About these data: all values are estimated by a machine-learned model of the named method and are neither calculated nor measured. Some random noise has been added.

Question: For an interface between BaSi6 and Si(001) containing W at an interstitial site (remark: an idealized interface), what is the segregation energy per dopant atom in ML-r2SCAN? Answer: about -1.1 eV.
For a single Ru interstitial at an interface site in the amorphous Zn0.7Zr0.3O1.3/Si(001) stack (remark: an idealized interface; a learned potential made the glass), we find the ML-r2SCAN dopant segregation energy (best interface site relative to the semiconductor interior, negative if the interface is preferred) to be -0.83 eV.
ML-r2SCAN | one vanadium atom in an interstitial position at the junction of MoSi2 and Ge(110) (remark: an idealized interface) | segregation energy (best interface site versus semiconductor bulk, negative values favour pile-up) | -1.8 eV
As for Zn on a host lattice site at the buried interface of Co-covered Ge(110) (remark: an idealized interface), the dopant segregation energy (positive if the dopant prefers the semiconductor interior to every interface site) with ML-r2SCAN comes out at -1.1 eV.
Here the segregation energy per dopant atom for interstitial Ag at the Si(001) face beneath a layer of Nb2Se (remark: an idealized interface) is given by ML-r2SCAN as -1.7 eV.
With exchange and correlation described by ML-r2SCAN, the segregation energy (negative when the best interface site is more stable than a site inside the semiconductor) for the Sc interstitial located at the Si3Ge(001)/amorphous Y2Zr2O7 boundary (remark: an idealized interface; a learned potential made the glass) is -3.2 eV.
The ML-r2SCAN functional places the dopant segregation energy for a substitutional Bi atom in the interfacial region of Ti3Cu4 (relaxed from COD 1525233)/Si(001) (remark: an idealized interface) at -1.1 eV.
For the segregation energy (energy change on moving the dopant from inside the semiconductor to its most stable interface site) of one Ni atom in an interstitial position at the plane of contact between IrGe (MnP type) and Si(111) (remark: an idealized interface), ML-r2SCAN yields -0.84 eV.
For the bulk-to-interface transfer energy (dopant energy at the best interface site minus that in the semiconductor) for a substitutional N atom at the interface between TaB2 and Si(110) (remark: an idealized interface), the ML-r2SCAN value is -2.9 eV.
Density functional theory with ML-r2SCAN puts the dopant segregation energy for Zn at a site normally held by Si at the interface that Si(001) forms with TaNi3 (remark: an idealized interface) at -1.6 eV.
The ML-r2SCAN number for the interface segregation energy (referenced to the dopant inside the semiconductor, negative if the best interface site attracts it) of a single Sc interstitial at the interface of LaIr5 on Si(111) (remark: an idealized interface) is about -2.6 eV.
Within ML-r2SCAN, the segregation energy (energy change on moving the dopant from inside the semiconductor to its most stable interface site) for an extra Li atom between lattice sites at the interface of Re on Ge(110) (remark: an idealized interface) comes to -0.66 eV.
Property: interface segregation energy (referenced to the dopant inside the semiconductor, negative if the best interface site attracts it); system: Li at an interstitial site at the buried interface of amorphous HfO1.22N0.52-covered SiGe(001) (remark: an idealized interface; a learned potential made the glass); ML-r2SCAN value: -2.01 eV.
The table lists the ML-r2SCAN best-site segregation energy (interface minus semiconductor interior) for the B interstitial at an interface site in the LaPd3/SiGe(001) stack (remark: an idealized interface) as -2.8 eV.
Next is Ni at an interstitial site located at the Si3Ge(001)/amorphous Ga2O3 boundary (remark: an idealized interface; a learned potential made the glass), where ML-r2SCAN puts the bulk-to-interface transfer energy (dopant energy at the best interface site minus that in the semiconductor) at -0.01 eV.
The table lists the ML-r2SCAN bulk-to-interface segregation energy for the Mn interstitial at the buried interface of Zr5Ge3-covered SiGe(110) (remark: an idealized interface) as -2.1 eV.
The ML-r2SCAN number for the energy of segregation (dopant at the optimal interface site minus dopant in the semiconductor) of Te occupying one Si site at the boundary between Si(110) and a film of CoSi2 (fluorite type) (remark: an idealized interface) is -1.65 eV.
Question: For Ga on the Si sublattice at the interface between ErSb (rock salt) and Si(110) (remark: an idealized interface), what is the bulk-to-interface segregation energy in ML-r2SCAN? Answer: -1.2 eV.
